Estimates, from a fitted model

The standard ML-estimated elastic constant c44 of CuRu [P213] is 132 GPa. The standard ML-estimated elastic constant c44 of Tm0.2Lu0.8 intermetallic is 26.3 GPa.